Machine-learning estimates, not calculations

surrogate HSE06 run on diamond cubic Si [Fd-3m], complex of Br at a Si site and a Cl atom at an interstitial site (remark: shallow levels aren't counted) finished: thermodynamic charge transition level (+2/+1) from the valence band = 0.49 eV
estimated HSE06 run on wurtzite AlN, extra, interstitial C atom next to interstitial H (remark: shallow levels aren't counted) finished: 0/-1 charge-state transition energy above the VBM = 3.31 eV
ML-predicted HSE06 run on HfO2 [Pca21], interstitial Cu directly beside a single H interstitial (remark: shallow levels aren't counted) finished: thermodynamic 0/-2 level above the valence band = 5.07 eV
ML-predicted HSE06 run on α-Al2O3, complex of N replacing an O atom and a Cr_i interstitial (remark: shallow levels aren't counted) finished: thermodynamic +5/+4 level above the valence band = 0.14 eV
ML-estimated HSE06 run on zinc-blende GaSb, nearest-neighbor pair of an extra, interstitial chlorine atom and a vacancy on the antimony site (remark: shallow levels aren't counted) finished: thermodynamic 0/-1 level above the valence band = 0.61 eV
ML-estimated HSE06 run on B1 MgO, As_O-Nb_Mg pair (remark: shallow levels aren't counted) finished: location of ε(+3/+2) above the valence band edge = 1.38 eV
ML-estimated HSE06 run on HfZrO4 [Pc], F substituting for O next to Si replacing a Hf atom, an ordered alloy (remark: shallow levels aren't counted) finished: +1/-1 level, VBM-referenced = 4.86 eV
estimated HSE06 run on rutile GeO2, complex of Ga replacing a Ge atom and Mg in place of one Ge atom (remark: shallow levels aren't counted) finished: ε(-2/-3) − E_V = 1.81 eV
ML-HSE06 run on α-quartz SiO2, Ca on Si's site next to interstitial F (remark: shallow levels aren't counted) finished: transition level for +1/0 relative to the VBM = 1.43 eV
ML-predicted HSE06 run on bixbyite In2O3, nearest-neighbor pair of an extra, interstitial Co atom and Mo replacing an In atom (remark: shallow levels aren't counted) finished: +3/+2 level, VBM-referenced = 1.81 eV
estimated HSE06 run on β-Si3N4, Si occupying one N site directly beside an interstitial Be atom (remark: shallow levels aren't counted) finished: +3/+1 ionization level above the VBM = 1.31 eV
ML-predicted HSE06 run on hafnon, HfSiO4, single F interstitial and La at a site normally held by Hf on neighbouring sites (remark: shallow levels aren't counted) finished: thermodynamic charge transition level (+1/0) from the valence band = 0.22 eV
surrogate HSE06 run on ZnTe [F-43m], Nb substituting for Zn paired with substitutional O on the Te site at nearest-neighbour distance (remark: shallow levels aren't counted) finished: ε(+1/0) − E_V = 1.27 eV
surrogate HSE06 run on fluorite CaF2, yttrium on the calcium site next to a manganese interstitial (remark: shallow levels aren't counted) finished: E(0/-2) − E_VBM = 9.29 eV
estimated HSE06 run on 4H-SiC [P63mc], aluminum atom occupying a silicon site next to an aluminum atom occupying a silicon site (remark: shallow levels aren't counted) finished: (-1/-2) level measured from the valence band maximum = 0.83 eV
surrogate HSE06 run on baddeleyite (ZrO2), P replacing a Zr atom paired with substitutional Re on the Zr sublattice (remark: shallow levels aren't counted) finished: transition level above valence band (+2/+1) = 3.69 eV
ML-estimated HSE06 run on β-Ga2O3, first-neighbour pair formed by the Si-on-O substitution and substitutional N on the O site (remark: shallow levels aren't counted) finished: +4/+3 charge-state transition energy above the VBM = 1.02 eV
ML-estimated HSE06 run on A-type La2O3, complex of Mn replacing a La atom and interstitial F (remark: shallow levels aren't counted) finished: +2/+1 level relative to the VBM = 0.47 eV
ML-HSE06 run on wurtzite GaN, single Ga interstitial and the F-on-N substitution on neighbouring sites (remark: shallow levels aren't counted) finished: position of the 0/-1 level above the VBM = 3.1 eV
ML-HSE06 run on wurtzite ZnO, nearest-neighbour pair of one Al atom in place of a host Zn atom and the Co_i defect (remark: shallow levels aren't counted) finished: +3/+2 charge-state transition energy above the VBM = 0.74 eV
ML-estimated HSE06 run on anatase TiO2, Fe on Ti's site next to Ga on Ti's site (remark: shallow levels aren't counted) finished: E(+1/0) − E_VBM = 0.85 eV
ML-HSE06 run on zinc-blende InP [F-43m], Cd substituting for In paired with a Cu atom occupying an In site (remark: shallow levels aren't counted) finished: 0/-1 thermodynamic level (from VBM) = 0.19 eV
ML-estimated HSE06 run on zinc-blende GaP, one C atom in place of a host P atom and substitutional Zn on the Ga site side by side (remark: shallow levels aren't counted) finished: energy of the -1/-2 transition above the valence band top = 0.34 eV
ML-HSE06 run on rhombohedral LaAlO3 [R-3c], complex of substitutional beryllium on the aluminum sublattice and a lithium atom at an interstitial site (remark: shallow levels aren't counted) finished: transition level above valence band (+2/+1) = 0.39 eV
ML-HSE06 run on Si2N2O [Cmc21], selenium in place of one oxygen atom next to a missing silicon atom (remark: shallow levels aren't counted) finished: position of the -2/-3 level above the VBM = 5.19 eV
ML-estimated HSE06 run on cassiterite (SnO2), Si on the Sn sublattice immediately neighbouring Si substituting for Sn (remark: shallow levels aren't counted) finished: energy of the +1/0 transition above the valence band top = 0.91 eV
ML-HSE06 run on cuprite Cu2O, Zr_Cu substitution beside Ca substituting for Cu (remark: shallow levels aren't counted) finished: +1/0 ionization level above the VBM = 1.39 eV
surrogate HSE06 hybrid DFT run on GaAs, Ga-site Al paired with vanadium at an interstitial site (remark: shallow levels aren't counted) finished: transition level above valence band (+2/+1) = 0.4 eV
ML-predicted HSE06 run on InGaZnO4 [P2/m], Ca_In-F_O complex, an ordered alloy (remark: shallow levels aren't counted) finished: transition level for +1/0 relative to the VBM = 0.12 eV
ML-predicted HSE06 run on zinc-blende AlAs, complex of Ag at an Al site and a Zn_Al substitution (remark: shallow levels aren't counted) finished: 0/-1 thermodynamic level (from VBM) = 0.4 eV
ML-predicted HSE06 run on bulk hexagonal BN, Li on B's site next to Li on B's site (remark: shallow levels aren't counted) finished: transition level above valence band (-3/-4) = 4.24 eV
ML-HSE06 run on germanium, tellurium at a substitutional site paired with vanadium in an interstitial position (remark: shallow levels aren't counted) finished: triple donor level (+2/+3) above Ev = 0.09 eV